| Compound | Functional | Remark | Work of separation W_sep [J/m^2] |
|---|---|---|---|
| Pm-3m MgAu(111) on I4/mmm Bi2O2Se(103), fit 2 | ML-r2SCAN+rVV10 | this method failed a lab check | 1.31 |